Within ML-DFT (r2SCAN), KO8PSb2(11-1) in C2/c is found to have an E_vac − E_VBM of 6.36 eV.
AuGeS7Sm3(10-10) in P63 was studied in ML-r2SCAN+rVV10 (remark: 4f levels left out), where its E_vac − E_VBM equals 5.81 eV.
Within ML-r2SCAN with HSE06's shift, amorphous Ta0.21Te0.53S0.26 (remark: a learned potential made the glass; this method failed a lab check) is found to have a predicted Tauc bandgap Eg of 1.06 eV.
Within ML-DFT (r2SCAN), Ca2Hf2NP3Sc2 in C2/m is found to have an electron-phonon resistivity at 300 K of 72 μΩ cm.
Within an ML model of the study of a defect (r2SCAN, against HSE06's band edges), S replacing O in MgO3Sn in R-3 (remark: further charges may be stable) is found to have a defect formation enthalpy at mid-gap EF under the growth conditions most favourable to the defect of 2.35 eV.
ordered VSi0.2Sn0.2Ge0.6 in P31m was studied in ML-DFT (r2SCAN), where its electron-phonon resistivity at 300 K equals 69 μΩ cm.
amorphous La0.75Zr0.18Si0.07O1.625 was studied in ML-DFT (r2SCAN) (remark: a learned potential made the glass), where its total dielectric constant (electronic + ionic) equals 24.8.
amorphous Ta0.5Si0.4Ca0.1O2.15 was studied in ML-r2SCAN+rVV10 (remark: a learned potential made the glass), where its density equals 5.18 g/cc.